# ML estimates for known or invented materials (not calculations)

formula & space group & functional & birefringence Δn at long wavelengths \\
\hline
TlNaTi2O6 & C2/c & ML-r2SCAN shifted to the HSE06 gap & 0.105 \\
Rb3Sr7Pu2S4N9O2 & Cm, No. 8 & ML-r2SCAN shifted to the HSE06 gap & 0.137 \\
Cr(NH3)3Cl3 & P-1, No. 2 & ML-r2SCAN+U+rVV10 shifted to the HSE06 gap & 0.049 \\
Na2Ag2HfS4 & I-42m, No. 121 & ML-r2SCAN+rVV10 shifted to the HSE06 gap & 0.056 \\
FrLaCdS3 & Cmcm, No. 63 & ML-r2SCAN+rVV10 shifted to the HSE06 gap & 0.095 \\
GdHfF7 & P2_1, No. 4 & ML-r2SCAN shifted to the HSE06 gap & 0.0102 \\
KZnAgSeO & Cmme, No. 67 & ML-r2SCAN+rVV10 shifted to the HSE06 gap & 0.141 \\
Cs2SrPbBr6 & P4/mmm, No. 123 & ML-r2SCAN shifted to the HSE06 gap + SOC & 0.091 \\